Output of a DFT surrogate for real and hypothetical materials (not calculations).

ML-r²SCAN gives LiC2S2 in P21/c (at 300 K) a κ_lat without phonon-isotope scattering of 1.40 W/m·K.

ML-r²SCAN predicts that Nb4SbO8(PO4)3 in P-4 has a Tr(κ_L)/3 of the isotopically pure material at 300 K (BTE, r2SCAN functional) of 3.4 W/m·K.

ML-r²SCAN gives Pd2Sc2O7 in P21 (absolute temperature 300 K) a κ_lat without phonon-isotope scattering of 8.1 W/m·K.

ML-r²SCAN predicts that ZnGaF5 in C2221 has a Tr(κ_L)/3 of the isotopically pure material at 300 K (BTE, r2SCAN functional) of 4.0 W/m·K.

ML-r²SCAN predicts that TRHSe in C2/c has a Tr(κ_L)/3 of the isotopically pure material at 300 K (BTE, r2SCAN functional) of 0.64 W/m·K.

ML-r²SCAN predicts that nido-pentaborane in I4mm (absolute temperature 300 K) has a κ_lat without phonon-isotope scattering of 1.91 W/m·K.

ML-r²SCAN gives C2H6N6 in P21/c a Tr(κ_L)/3 of the isotopically pure material at 300 K (BTE, r2SCAN functional) of 2.28 W/m·K.

ML-r²SCAN gives RuSn7O16 in P2/m (temperature: 300) a Tr(κ_L)/3 of the isotopically pure material at 300 K (BTE, r2SCAN functional) of 34 W/m·K.

ML-r²SCAN gives TaCoSn in F-43m a Tr(κ_L)/3 of the isotopically pure material at 300 K (BTE, r2SCAN functional) of 23.7 W/m·K.

ML-r²SCAN gives Sr7Cl2F12 in P-6 (absolute temperature 300 K) a κ_lat without phonon-isotope scattering of 1.75 W/m·K.

ML-r²SCAN+rVV10 gives N2O in P63/mcm (at 300 K) a κ_lat without phonon-isotope scattering of 7.0 W/m·K.

ML-r²SCAN+rVV10 predicts that Ba5Te4Se in Immm (absolute temperature 300 K) has a κ_lat without phonon-isotope scattering of 5.1 W/m·K.

ML-r²SCAN gives MgCd2ZnO4 in Imma a Tr(κ_L)/3 of the isotopically pure material at 300 K (BTE, r2SCAN functional) of 5.0 W/m·K.

ML-r²SCAN gives RbGdHgS3 in Cmcm (absolute temperature 300 K) a κ_lat without phonon-isotope scattering of 1.06 W/m·K.

ML-r²SCAN gives AuGaCr4S8 in F-43m (temperature: 300) a Tr(κ_L)/3 of the isotopically pure material at 300 K (BTE, r2SCAN functional) of 4.1 W/m·K.

ML-r²SCAN predicts that Hf12SiGe3O32 in Pmmm (absolute temperature 300 K) has a κ_lat without phonon-isotope scattering of 6.8 W/m·K.